{"formula": "Si0.75K0.21Zr0.04O1.69 glass", "xc": "ML-r2SCAN meta-GGA", "remark": "a learned potential made the glass", "static relative permittivity εr": 5.35}
{"formula": "BiCe3O4", "sg": "P4/mmm, No. 123", "xc": "ML-r2SCAN meta-GGA", "remark": "without LO-TO splitting", "highest Γ-point phonon frequency [cm^-1]": 488}
{"formula": "amorphous Ge6Se94", "xc": "ML-HSE06 hybrid DFT", "remark": "a learned potential made the glass", "predicted energy gap excluding band tails [eV]": 2.27}
{"formula": "MnRu on amorphous ZrO2", "xc": "ML-r2SCAN meta-GGA", "remark": "a learned potential made the glass; this method failed a lab check", "WF_eff [eV]": 4.38}
{"formula": "K2Se3Sn(100) surface", "sg": "P2_1/c, No. 14", "xc": "ML-r2SCAN meta-GGA", "ionization potential [eV]": 4.71}
{"formula": "Pb0.5Ba0.5ZrO3/Bi0.5La0.5ScO3 heterojunction, coherently strained to (001)-oriented K0.5Ag0.5NbO3", "xc": "an ML model of a dielectric-dependent hybrid + SOC", "remark": "this method failed a lab check", "VBO (Ba0.5Pb0.5ZrO3 − La0.5Bi0.5ScO3) [eV]": -0.18}
{"formula": "Ba7Cu7Ga9Mo", "sg": "P-1, No. 2", "case": "neutral Ba vacancy (VBa), in the barium-rich limit", "xc": "ML-r2SCAN+rVV10", "defect formation enthalpy ΔHf [eV]": 2.07}
{"formula": "β-In0.5Al1.5O3/β-Al1.25In0.5Ga0.25O3 heterojunction, coherently strained to (010)-oriented β-Al0.25Ga1.75O3", "xc": "an ML model of a dielectric-dependent hybrid + SOC", "remark": "this method failed a lab check", "CBO (β-Al1.25In0.5Ga0.25O3 − β-Al1.5In0.5O3) [eV]": -0.43}
{"formula": "Ge0.15625Si0.84375/Ge heterojunction, coherently strained to (110)-oriented Si", "xc": "ML-HSE06 + SOC", "remark": "this method failed a lab check", "CBO (Ge − Si0.84375Ge0.15625) [eV]": 0.10}
{"formula": "WSSe monolayer (S side down) contacted by Sb(01-12)", "xc": "ML-r2SCAN+rVV10", "unrelaxed separation energy per unit area [J/m2]": 0.35}
{"formula": "CaNi2P2(411) surface", "sg": "I4/mmm, No. 139", "xc": "ML-r2SCAN meta-GGA", "WF [eV]": 3.57}
{"formula": "bilayer HfSiS", "xc": "ML-r2SCAN+rVV10", "remark": "this method failed a lab check", "work of adhesion [J/m2]": 0.438}
{"formula": "Co0.76Mg0.17Sb0.07 glass", "xc": "ML-r2SCAN meta-GGA", "remark": "a learned potential made the glass", "static relative permittivity εr": 14.3}
{"formula": "ordered Hf0.5Ti1.5CrB3Ru3(041) surface", "sg": "Cmcm, No. 63", "xc": "ML-r2SCAN meta-GGA", "surface energy γ [J/m2]": 3.01}
{"formula": "Hf0.52Ge0.26Nb0.15Si0.07O2.08 glass", "xc": "ML-r2SCAN with HSE06's shift", "remark": "a learned potential made the glass; this method failed a lab check", "predicted band gap energy by the Tauc method [eV]": 4.61}
{"formula": "ordered Zr0.5Ti0.5CrTe3(10-10) surface", "sg": "P-31m, No. 162", "xc": "ML-r2SCAN meta-GGA", "surface energy γ [J/m2]": 0.51}
{"formula": "Y3Ni/amorphous SiO2 interface", "xc": "ML-r2SCAN meta-GGA", "remark": "a learned potential made the glass", "unrelaxed interfacial separation energy per unit area [J/m2]": 3.29}
{"formula": "Ca6Ga8In3Lu2Pt9Si12", "sg": "P4mm, No. 99", "xc": "ML-r2SCAN meta-GGA", "predicted energy band gap [eV]": 0.00}
{"formula": "monolayer ZrS2 on VN(100)", "xc": "ML-r2SCAN+rVV10", "unrelaxed separation energy per unit area [J/m2]": 0.86}
{"formula": "Hf", "sg": "P6_3/mmc, No. 194", "case": "single rhodium impurity atom", "xc": "ML-r2SCAN meta-GGA", "solution energy referenced to the solute's elemental chemical potential [eV]": -0.20}
{"formula": "Cr", "sg": "Im-3m", "case": "dilute Pd solute", "xc": "ML-r2SCAN meta-GGA", "solution energy referenced to the solute's elemental chemical potential [eV]": 0.51}
{"formula": "NbSi2(0001) on SrAgP(0001)", "xc": "ML-r2SCAN+rVV10 with HSE06 band edges", "remark": "this method failed a lab check", "n-type Schottky barrier [eV]": 0.96}
{"formula": "Pt(111)/lithium niobate-structured LiNbO3(11−20)", "xc": "ML-r2SCAN+rVV10 with HSE06 band edges", "n-type Schottky barrier [eV]": 1.52}
{"formula": "Ge10Pt6Y2Zn", "sg": "P3m1, No. 156", "xc": "ML-HSE06 hybrid DFT", "predicted energy band gap [eV]": 0.00}
{"formula": "Pr3CBr5", "sg": "C2/m", "xc": "ML-r2SCAN meta-GGA", "remark": "4f levels left out", "predicted energy band gap [eV]": 1.53}
{"formula": "La0.62Si0.33Ta0.05O1.71 glass", "xc": "ML-r2SCAN meta-GGA", "remark": "a learned potential made the glass", "predicted gap with tail states [eV]": 4.33}
{"formula": "ordered Ga0.875Al0.125RhF6", "sg": "R-3, No. 148", "xc": "ML-r2SCAN meta-GGA", "hole eff. mass [mₑ]": 24.5}
{"formula": "Sc2Zn2CdAs2O11", "sg": "Pnma", "xc": "ML-HSE06 hybrid DFT", "εs": 16.1}
{"formula": "GeSSeTe2", "sg": "P3, No. 143", "case": "temperature: 300", "xc": "ML-r2SCAN+rVV10", "direction-averaged phonon thermal conductivity of the isotopically pure crystal at 300 K from the Boltzmann transport equation with r2SCAN [W/(m·K)]": 1.10}
{"formula": "As22Hf3O47", "sg": "P31m, No. 157", "xc": "ML-HSE06 hybrid DFT", "predicted energy band gap [eV]": 4.71}
{"formula": "In2PdPt(130) surface", "sg": "Cmcm, No. 63", "xc": "ML-r2SCAN meta-GGA", "WF [eV]": 4.44}
{"formula": "Ac6Ba2N7", "sg": "R-3m, No. 166", "case": "neutral N vacancy (VN), in the nitrogen-rich limit", "xc": "ML-r2SCAN meta-GGA", "defect formation enthalpy ΔHf [eV]": 2.17}